Rough figures, taken from calculations and perturbed at random.

Method: approximate PBE0; property: binding energy (positive if they attract) (Sc_Hf(0) + H_i(+1) → Sc_Hf–H_i(+1)); structure: a Sc substitutional on Hf neighboring H at an interstitial site (Sc(Hf)–H(i)) in HfZrO4 (hafnium zirconate) (Pc, no. 7, chemically ordered alloy); value: about 0.3 eV.
For a Zr substitutional on Y neighboring H at an interstitial site (Zr(Y)–H(i)) in C-type yttrium sesquioxide, approximate HSE06 gives the binding energy (positive if they attract) (Zr_Y(0) + H_i(-1) → Zr_Y–H_i(-1)) as 0.17 eV.
Applied to a Li substitutional on Mg neighboring a Ti substitutional on Mg (LiMg–TiMg) in MgO (magnesium monoxide) (Fm-3m, no. 225), approximate PBE0 gives the binding energy (positive if they attract) (Li_Mg(-1) + Ti_Mg(+1) → Li_Mg–Ti_Mg(0)) as about 0.54 eV.
For a C substitutional on Si neighboring a N vacancy (CSi–VN) in beta-trisilicon tetranitride (P6_3/m, no. 176) (remark: C_Si–v_N can rearrange into a lower defect), we find the approximate r2SCAN binding energy (positive if they attract) (C_Si(0) + v_N(-1) → C_Si–v_N(-1)) to be 2.17 eV.
Approximate HSE06 puts the binding energy (positive if they attract) (F_O(+1) + Ga_Mg(+1) → F_O–Ga_Mg(+2)) for a F substitutional on O neighboring a Ga substitutional on Mg (FO–GaMg) in B1 magnesium monoxide at about -0.07 eV.
Approximate HSE06 | a Se substitutional on P neighboring a Zn substitutional on In (SeP–ZnIn) in zincblende indium monophosphide (F-43m, no. 216) | binding energy (positive if they attract) (Se_P(+1) + Zn_In(-1) → Se_P–Zn_In(0)) | 0.66 eV
The approximate PBE0 functional places the binding energy (positive if they attract) (La_Zr(0) + Sc_Zr(0) → La_Zr–Sc_Zr(0)) for a La substitutional on Zr neighboring a Sc substitutional on Zr (LaZr–ScZr) in monoclinic zirconium(IV) oxide (remark: the host may rearrange around La_Zr–Sc_Zr(0)) at about 1.16 eV.
If approximate HSE06 is used for a F substitutional on N neighboring a Ga vacancy (FN–VGa) in wurtzite gallium mononitride (P6_3mc, no. 186), the resulting binding energy (positive if they attract) (Fermi level at mid-gap) is about 3.3 eV.
If approximate PBE0 is used for a Si substitutional on Y neighboring a Zr substitutional on Y (SiY–ZrY) in bixbyite yttrium sesquioxide, the resulting binding energy (positive if they attract) (Si_Y(-1) + Zr_Y(+1) → Si_Y–Zr_Y(0)) is about 0.82 eV.
For the binding energy (positive if they attract) (Mg_Zr(-2) + Y_Zr(-1) → Mg_Zr–Y_Zr(-3)) for Mg on Zr's site next to Y on Zr's site in monoclinic ZrO2 (P21/c), the approximate PBE0 value is 0.00 eV.
Within approximate r2SCAN, the binding energy (positive if they attract) (Al_In(0) + Mg_In(0) → Al_In–Mg_In(0)) for an Al substitutional on In neighboring a Mg substitutional on In (AlIn–MgIn) in bixbyite diindium trioxide (Ia-3, no. 206) comes to 0.1 eV.
Modelling a C substitutional on O neighboring a Hf substitutional on In (CO–HfIn) in bixbyite diindium trioxide (Ia-3, no. 206) (remark: C_O–Hf_In(+7) may not be converged; C_O(+6) may not be converged) with approximate HSE06, one finds that the binding energy (positive if they attract) (C_O(+6) + Hf_In(+1) → C_O–Hf_In(+7)) is about -2.8 eV.
We report the approximate r2SCAN binding energy (positive if they attract) (C_N(-1) + Hf_Al(0) → C_N–Hf_Al(-1)) for a C substitutional on N neighboring a Hf substitutional on Al (CN–HfAl) in w-aluminium nitride as -0.01 eV.
Within the approximate r2SCAN approximation, the binding energy (positive if they attract) (Sr_Hf(-2) + Ta_Hf(0) → Sr_Hf–Ta_Hf(-2)) for a Sr substitutional on Hf neighboring a Ta substitutional on Hf (SrHf–TaHf) in monoclinic hafnium(IV) oxide (P2_1/c, no. 14) takes the value 0.26 eV.
System: F on O's site next to interstitial O in β-Ga2O3 (C2/m) (remark: F_O–O_i(-1) has rearranged away from the named sites); functional: approximate HSE06; binding energy (positive if they attract) (Fermi level at mid-gap): 0.3 eV.
